Neural-network predictions for known or invented materials (not calculations)

Within ML-r2SCAN+rVV10, the Tl(0001)/single-layer BiOBr junction is found to have a unrelaxed work of separation of 0.34 J/m².
Eu1 Mn5 (10-10) (P6/mmm, no. 191) was studied in an ML model of the study of adsorption in HSE06 (starting from r2SCAN's structures), where its adsorption energy of N by HSE06 equals -1.68 eV.
amorphous Ga9Sb12Si6Se73 was studied in ML-r2SCAN+D3 (remark: a learned potential made the glass), where its predicted gap without tail states equals 1.35 eV.
The (001) surface of Mn2HgCd (P4/mmm) was studied in ML-r2SCAN, where its work function equals 4.03 eV.
Within an ML model of a dielectric-dependent hybrid+SOC, LaSc0.75Y0.25O3/BaGeO3 on Ca0.5Pb0.5HfO3(001) (remark: this method failed a lab check) is found to have a hole barrier from the first layer into the second of -0.10 eV.
InSe(0001) (P63/mmc) covered by tetragonal K2HgO2(110) was studied in ML-r2SCAN+rVV10 (remark: this method failed a lab check), where its work of separation equals 0.26 J/m².
Within ML-r2SCAN+rVV10 with HSE06 band edges, the Ta2O5(110) (B-type pentoxide structure)–K(110) interface is found to have an electron barrier of 0.61 eV.
Within ML-r2SCAN, Ba1 Cu1 F12 Ga1 Rb1 Sn1 (Imm2, no. 44) is found to have a hole mass of 32.1 m_e.
Ga0.8125In0.1875P/Ga0.6875In0.3125As, strained to GaAs (110) was studied in ML-HSE06+SOC (remark: this method failed a lab check), where its electron barrier from the first layer into the second equals -0.44 eV.
Ga1 Mn1 O6 Rh1 (P42nm, no. 102) was studied in ML-r2SCAN+U, where its plasma frequency equals 0.31 eV.
Within ML-r2SCAN, amorphous 71SiO2–29ZrO2 (mol%) (remark: a learned potential made the glass) is found to have a static dielectric constant of 6.64.
RbHf7N8 (Cm) was studied in ML-r2SCAN, where its shear modulus equals 128 GPa.